Surrogate-model predictions

Crystal	Functional	Remark	Work of separation [J/m²]
film of BiCuS<sub>2</sub> (001) (Pnma) on NaF (100) (Fm-3m)	ML-estimated r²SCAN+rVV10	-	0.3
film of YB<sub>4</sub> (001) (P4/mbm) on MoSi<sub>2</sub> (001) (I4/mmm)	ML-estimated r²SCAN+rVV10	-	3.1
film of Ir<sub>3</sub>Si<sub>4</sub> (100) (Pnma) on LaGa<sub>2</sub> (10-12) (P6/mmm)	ML-estimated r²SCAN+rVV10	-	2.6
film of CuAl (10-1) (C2/m) on CrB (010) (Cmcm)	ML-estimated r²SCAN+rVV10	-	4.1
P21/c MoO2(10-1) on Fm-3m Co2MnSi(110)	ML-estimated r²SCAN+rVV10	-	1.8
film of YSe (100) (Fm-3m) on PbCl<sub>2</sub> (100) (Pnma)	ML-estimated r²SCAN+rVV10	this method failed a lab check: work of separation	0.8
Im-3m W(110) on Fm-3m Co2FeAl(100)	ML-estimated r²SCAN+rVV10	-	5.2
film of KLaS<sub>2</sub> (10-11) (R-3m) on AlPO<sub>4</sub> (0001) (P3<sub>1</sub>21)	ML-estimated r²SCAN+rVV10	-	0.9
film of NiB (111) (Cmcm) on LuTaO<sub>4</sub> (010) (P2/c)	ML-estimated r²SCAN+rVV10	this method failed a lab check: work of separation	0.5
R3m GeTe(11-20) on P41212 SiO2(100)	ML-estimated r²SCAN+rVV10	-	1.4
film of HfB<sub>12</sub> (100) (Fm-3m) on Co (111) (Fm-3m)	ML-estimated r²SCAN+rVV10	-	4.7
Pm-3m HoRh(100) on Fm-3m SrCl2(110)	ML-estimated r²SCAN+rVV10	this method failed a lab check: work of separation	0.8